1. Tm2AlCrO6 (P21/c): ML-r2SCAN+U universal anisotropy index 0.133
2. Hf2IrNi (C2/m): ML-DFT-r2SCAN universal anisotropy index 2.53
3. Sc2Zr4Mg3 (C2/m): ML-DFT-r2SCAN universal anisotropy index 2.25
4. La2MgCoGa (P4/mmm): ML-DFT-r2SCAN universal anisotropy index 1.06
5. Mg2Sb5 (P4/mbm): ML-DFT-r2SCAN universal anisotropy index 3.1
6. Zn2PdPtO6 (R-3): ML-DFT-r2SCAN universal anisotropy index 0.58
7. U3Te5Mo2O30 (P21/c): ML-DFT-r2SCAN universal anisotropy index 0.91
8. Rh2Ge (P4/nmm): ML-DFT-r2SCAN universal anisotropy index 0.94
9. TaFe4Mo5 (P4/mmm): ML-DFT-r2SCAN universal anisotropy index 0.55
10. LaIr3AuP (P6/mmm): ML-DFT-r2SCAN universal anisotropy index 0.36
11. Sc6Hf2N (Fm-3m): ML-DFT-r2SCAN universal anisotropy index 2.81
12. Zr3Mn3Nb2O16 (P1): ML-r2SCAN+U universal anisotropy index 0.65
13. Te2Sb3Si4 (Cmce): ML-DFT-r2SCAN universal anisotropy index 1.92
14. Ag3MnCu2 (P4/mmm): ML-DFT-r2SCAN universal anisotropy index 3.6
15. GaMoFe2 (Fm-3m): ML-DFT-r2SCAN universal anisotropy index 0.94
16. Sr2Mn3AsF24 (Pmm2): ML-r2SCAN+rVV10 universal anisotropy index 1.39
17. Ca4Al16Te5Ru15 (R-3m): ML-DFT-r2SCAN universal anisotropy index 0.58
18. ZrMn3Be6Au5 (R-3m): ML-DFT-r2SCAN universal anisotropy index 0.64
19. CrSe2F5 (P-1): ML-r2SCAN+U+rVV10 universal anisotropy index 3.9
20. Zn3Ga2Cu3Au2 (Cmcm): ML-DFT-r2SCAN universal anisotropy index 1.70
21. Sr3InGa (Cmcm): ML-DFT-r2SCAN universal anisotropy index 0.76
22. PdPb6Sn5 (Immm): ML-DFT-r2SCAN universal anisotropy index 3.3
23. Ti2MnCu (Fm-3m): ML-DFT-r2SCAN universal anisotropy index 0.32
24. Cs3Te4 (C2/m): ML-r2SCAN+rVV10 universal anisotropy index 1.35
25. La3Y3Al4In8 (C2/m): ML-DFT-r2SCAN universal anisotropy index 0.37
26. Co5H7Ir7Pt (Fm-3m): ML-DFT-r2SCAN universal anisotropy index 0.240
27. Sc3Mg2Rh (P4/mmm): ML-DFT-r2SCAN universal anisotropy index 2.53
28. Ca8MgZr3Co4Au8 (P63/mmc): ML-DFT-r2SCAN universal anisotropy index 0.177
29. Y2Rh4Ir2C (P3m1): ML-DFT-r2SCAN universal anisotropy index 0.241
30. La4Zn3Al (P4/mmm): ML-DFT-r2SCAN universal anisotropy index 1.03
31. La2MgAg4Ga3 (P-4m2): ML-DFT-r2SCAN universal anisotropy index 1.10
32. SrGaTi(PO4)3 (R3c): ML-r2SCAN+U universal anisotropy index 0.34